Estimated by a model fitted to DFT

## Cmcm ScGe(001) on I4/mcm Ta5Si3(110)
ML-estimated r2SCAN+rVV10 results
ideal work of separation (W_sep): 3.1 J/m²

## TiRu(100) (Pm3̄m)/V₃Si(110) (Pm3̄n) interface
ML-estimated r2SCAN+rVV10 results
ideal work of separation (W_sep): 5.3 J/m²

## FeNi₃(100) (Pm3̄m)/YSb(100) (Fm3̄m) interface
ML-estimated r2SCAN+rVV10 results
ideal work of separation (W_sep): 2.4 J/m²

## MoGe₂(001) (Pnma)/WB(001) (I4₁/amd) interface
ML-estimated r2SCAN+rVV10 results
ideal work of separation (W_sep): 3.4 J/m²

## Fd-3m Ge(100) on Pnma Sb2Se3(101)
ML-estimated r2SCAN+rVV10 results
ideal work of separation (W_sep): 1 J/m²

## P21/m ZrTe3(001) on P63/mmc Nd(0001)
ML-estimated r2SCAN+rVV10 results
ideal work of separation (W_sep): 1.8 J/m²

## HfO₂(100) (Pca2₁)/CaMoO₄(001) (I4₁/a) interface
ML-estimated r2SCAN+rVV10 results
ideal work of separation (W_sep): 2.3 J/m²

## LuPO₄(100) (I4₁/amd)/ThO₂(111) (Fm3̄m) interface
ML-estimated r2SCAN+rVV10 results
ideal work of separation (W_sep): 1 J/m²